compound  method  remark  conduction-band edge of GaN above that of In0.375Al0.25Ga0.375N [eV]
In0.375Al0.25Ga0.375N/GaN heterojunction on a (0001) AlN substrate  ML-HSE06 + SOC  this method failed a lab check  0.76